Learned estimates of DFT results (not first-principles results).

ML-r2SCAN with HSE06 band edges predicts that the Si (001)–LaC2 interface (remark: this method failed a lab check) has a hole injection barrier of 0.9 eV. ML-r2SCAN with HSE06 band edges predicts that the diamond (110)–Mo3Si interface (remark: this method failed a lab check) has a hole injection barrier of 1.0 eV. ML-r2SCAN with HSE06 band edges gives the AlGaN2 (000-1)–PtGe interface (remark: this method failed a lab check) a hole injection barrier of 2.0 eV. ML-r2SCAN with HSE06 band edges gives the Si (110)–PdGa interface, with B segregation (remark: this method failed a lab check) a hole injection barrier of 0.3 eV. ML-r2SCAN with HSE06 band edges predicts that the Si (110)–PtSn2 interface, with Zr segregation (remark: this method failed a lab check) has a hole injection barrier of 0.6 eV. ML-r2SCAN with HSE06 band edges gives the H-terminated diamond (001)–YSb interface (remark: this method failed a lab check) a hole injection barrier of 1.1 eV. ML-r2SCAN with HSE06 band edges predicts that the CdTe (110)–ScGa interface (remark: this method failed a lab check) has a hole injection barrier of 1.3 eV. ML-r2SCAN with HSE06 band edges gives the SiGe (001)–Y5Si3 interface (remark: this method failed a lab check) a hole injection barrier of 0.7 eV. ML-r2SCAN with HSE06 band edges predicts that NbH2 on O-terminated diamond(001) (remark: this method failed a lab check) has a hole injection barrier of 2.1 eV. ML-r2SCAN with HSE06 band edges predicts that the H-terminated diamond (001)–RuSb interface (remark: this method failed a lab check) has a hole injection barrier of 0.3 eV. ML-r2SCAN with HSE06 band edges predicts that the GaAs (001)–TiC interface (remark: this method failed a lab check) has a hole injection barrier of 0.8 eV. ML-r2SCAN with HSE06 band edges gives the c-BN (110)–NiAs interface (remark: this method failed a lab check) a hole injection barrier of 3.0 eV. ML-r2SCAN with HSE06 band edges gives the Si (001)–Co interface (remark: this method failed a lab check) a hole injection barrier of 0.5 eV. ML-r2SCAN with HSE06 band edges gives the AlN (000-1)–SrSi interface (remark: this method failed a lab check) a hole injection barrier of 2.5 eV. ML-r2SCAN with HSE06 band edges gives NbZn3 on O-terminated diamond(001) (remark: this method failed a lab check) a hole injection barrier of 2.1 eV. ML-r2SCAN with HSE06 band edges gives LaB6 on H-terminated diamond(111) (remark: this method failed a lab check) a hole injection barrier of 1.0 eV.